{"formula": "YF3(001)/Tl(0001) interface", "xc": "ML-r2SCAN+rVV10", "remark": "this method failed a lab check", "work of separation [J/m²]": 0.41}
{"formula": "TaN-terminated ε-TaN-structured TaN(11−21)/Mo(110) interface", "xc": "ML-r2SCAN+rVV10", "remark": "this method failed a lab check", "work of separation [J/m²]": 3.89}
{"formula": "aluminum silicon oxynitride glass (Si/(Al+Si) = 0.48, N/(N+O) = 0.33)", "xc": "ML-HSE06", "remark": "a learned potential made the glass", "estimated gap with tail states [eV]": 4.39}
{"formula": "YCo3/c-BN(001) contact", "xc": "ML-r2SCAN with HSE06 band edges", "remark": "this method failed a lab check", "electron barrier [eV]": 3.57}